Machine-learning estimates, not calculations

According to ML-estimated r²SCAN, vacancy-mediated arsenic diffusion on the nitrogen sublattice in gallium nitride (triply positive) has a migration barrier of 3.33 eV.